Estimates from a network trained on simulations for materials that may not exist

## SnZnP₂O₇ in No. 2
ML-r2SCAN results
shear modulus: 25.4 GPa